Compound  Symmetry  Case  Theory  Remark  Result
monoclinic SnGa<sub>3</sub>Mn<sub>4</sub>S<sub>11</sub>  P2<sub>1</sub>/m, #11  -  ML-GGA-PBEsol  -  static dielectric constant 17
tetragonal ordered GaSb<sub>0.5</sub>P<sub>0.5</sub>  I-42d, #122  (110) surface plane, from the bulk band edges  ML-HSE  -  ionization potential 5.1 eV
tetragonal Zn<sub>8</sub>Pt  P4<sub>2</sub>/mcm, #132  (110) surface plane  ML-r²SCAN  -  work function 4.4 eV
β-Al<sub>1.25</sub>In<sub>0.5</sub>Ga<sub>0.25</sub>O<sub>3</sub>/β-(Al<sub>0.75</sub>Ga<sub>0.25</sub>)<sub>2</sub>O<sub>3</sub> interface on a (010) β-Al<sub>1.5</sub>Ga<sub>0.5</sub>O<sub>3</sub> substrate  -  -  an ML model of a dielectric-dependent hybrid+SOC  this method failed a lab check  electron barrier from the first layer into the second 1.3 eV
TiIr<sub>3</sub>(110) (Pm-3m)/K<sub>3</sub>OI(100) (Pm-3m)  -  -  ML-r2SCAN+rVV10 with HSE06 band edges  this method failed a lab check  electron barrier 0.0 eV
BiOCl monolayer in contact with ZrSiTe  -  -  ML-r2SCAN+rVV10  -  unrelaxed work of separation 0.2 J/m²
orthorhombic Au<sub>2</sub>BiGaY<sub>3</sub>  Fmmm, #69  -  ML-r²SCAN  -  bulk modulus 77 GPa
InGaAs (In fraction 0.5625)/AlAs interface on a (001) GaAs substrate  -  -  ML-HSE06+SOC  this method failed a lab check  hole barrier from the first layer into the second 0.8 eV
monoclinic TaFe<sub>2</sub>Ca<sub>2</sub>N<sub>5</sub>  P2<sub>1</sub>, #4  -  ML-r²SCAN  without LO-TO splitting  highest zone-center phonon 837 cm-1
orthorhombic NbSmO<sub>4</sub>  Pnna, #52  Nb-site Ti, defect formation energy minimized over growth conditions  ML-r2SCAN with HSE06 band edges  further charges may be stable  formation energy with Fermi level in mid gap -0.4 eV
monoclinic Co<sub>2</sub>BTePd<sub>3</sub>O<sub>12</sub>  P2/c, #13  -  ML-r2SCAN+U  -  bulk modulus 185 GPa
cubic UGeIr  Fm-3m, #225  neutral vacant Ge site, Ge-rich chemical potentials  ML-r²SCAN  -  formation energy 2.3 eV
Zr5Pb3 on Si(001)  -  -  ML-r2SCAN with HSE06 band edges  this method failed a lab check  electron barrier 0.3 eV
cubic NiMgCaH<sub>4</sub>  P2<sub>1</sub>3, #198  interstitial Mg  ML-r2SCAN with HSE06 band edges  further charges may be stable  transition level above valence band (0/-1) 2.3 eV
orthorhombic RhFeMgS<sub>4</sub>  Imma, #74  -  ML-r2SCAN+U and HSE06  -  electronic permittivity 9
VN(100) (Fm-3m)/K<sub>3</sub>Sb(10-11) (P6<sub>3</sub>/mmc)  -  -  ML-r2SCAN+rVV10 with HSE06 band edges  this method failed a lab check  electron barrier 0.3 eV